compound	space group	system	functional	remark	result
RhNbTiO6	P-31c	-	ML-DFT-r2SCAN	-	predicted bandgap 1.23 eV
Cr4CoBeO8	F-43m	-	ML-r2SCAN+U	-	electron effective mass m* 2.77 m0
U3MgRb4O12	Im-3m	-	ML-DFT-r2SCAN	-	electron effective mass m* 25.1 m0
Ba24Mn7AlO40	I-4m2	F on O's site	ML-r2SCAN+rVV10 with HSE06 band edges	further charges may be stable	trap level Et − Ev (1+/0) 1.59 eV
a-Si35Se17S48	-	-	ML-r2SCAN+rVV10	a learned potential made the glass	ρ 2.27 g cm⁻³
BiScO3–Sr0.5Pb0.5TiO3 heterointerface, coherently strained to (001)-oriented Ba0.5Sr0.5HfO3	-	-	an ML model of a dielectric-dependent hybrid + spin-orbit coupling	this method failed a lab check	valence band discontinuity ΔEv (positive if higher in BiScO3) -0.18 eV
AuIr2Nb2Sb(102) surface	I-42d	from the bulk band edges	ML-DFT-HSE06	-	ionization potential (IP) 4.72 eV
PbSnTlTi2KO7	P-1	-	ML-DFT-HSE06	-	ε_inf 4.56